Approximate values from a learned model (not first-principles results):

Zn2W3O8 (R-3m), (0001)-oriented surface; ML-r2SCAN+rVV10; ionization potential: 4.93 eV
NaGaSnP2 (R3m), (11-20)-oriented surface; ML-r2SCAN+rVV10; ionization potential: 4.39 eV
KLiTiS3 (C2/c), (110) surface; ML-r2SCAN+rVV10; ionization potential: 5.09 eV
PrLaTe3 (R-3), (0001)-oriented surface; ML-r2SCAN+U (remark: 4f levels left out); ionization potential: 6.30 eV
HgSb2S4 (C2/m), (201)-oriented surface; ML-DFT-r2SCAN; ionization potential: 5.67 eV
NaDyTe2 (R-3m), (10-11) surface; ML-r2SCAN+rVV10 (remark: 4f levels left out); ionization potential: 4.91 eV
MgMoO4 (I41/amd), (411)-oriented surface; ML-DFT-r2SCAN; ionization potential: 8.16 eV
Na2NbSbO6 (R3), (02-21)-oriented surface; ML-DFT-r2SCAN; ionization potential: 6.12 eV